# Predictions of a model fitted to DFT for possibly hypothetical materials (not first-principles results)

TiMnHf [No. 189] by ML-DFT (r2SCAN) -> size of the spin polarisation at Fermi level 17.3 %